Crystal & Functional & Remark & Schottky barrier Φn [eV] \\
\hline
Au3Cu on AlN(000-1) & ML-r2SCAN with HSE06 band edges & this method failed a lab check & 4.1 \\